Estimates for ideal, clean interfaces

ML-estimated r2SCAN+rVV10 run on Pm-3m FeNi3(111) on Pm-3m Pd3Sn(111) finished: work of interfacial separation = 3.38 J m-2
ML-estimated r2SCAN+rVV10 run on LaMg2 (100)/Ba3TiS5 (001) interface (remark: this method failed a lab check: work of separation) finished: work of interfacial separation = 1.02 J m-2
ML-estimated r2SCAN+rVV10 run on Cmcm ZrGe2(010) on Cmc21 Bi2GeO5(100) (remark: this method failed a lab check: work of separation) finished: work of interfacial separation = 2.7 J m-2
ML-estimated r2SCAN+rVV10 run on P4/mmm TaRu(101) on P42/mnm IrO2(100) finished: work of interfacial separation = 5.21 J m-2
ML-estimated r2SCAN+rVV10 run on La (001)/Ti-terminated Ti2GaC (0001) stack (remark: this method has passed no lab check, and failed one on pairs that react) finished: work of separation (WoS) = 2.58 J m-2
ML-estimated r2SCAN+rVV10 run on MoP2 (010)/TaGe2 (10-11) interface finished: work of interfacial separation = 1.9 J m-2
ML-estimated r2SCAN+rVV10 run on P63/mmc TiSe(10-10) on Fm-3m Ir(111) finished: work of interfacial separation = 3.15 J m-2
ML-estimated r2SCAN+rVV10 run on Nb2AlC (0001)/LaRu2 (110) interface finished: work of interfacial separation = 4.54 J m-2
ML-estimated r2SCAN+rVV10 run on hexagonal La (0001)/Fe2O3 (0001) interface (remark: this method failed a lab check: work of separation) finished: work of interfacial separation = 3.06 J m-2
ML-estimated r2SCAN+rVV10 run on NiS (11-20)/OsAl2 (001) interface (remark: this method failed a lab check: work of separation) finished: work of interfacial separation = 2.43 J m-2
ML-estimated r2SCAN+rVV10 run on Co2MnSi (111)/Fe3Al (111) interface finished: work of interfacial separation = 6.23 J m-2
ML-estimated r2SCAN+rVV10 run on TiPtGe (110)/TmNiSb (110) interface finished: work of interfacial separation = 3.48 J m-2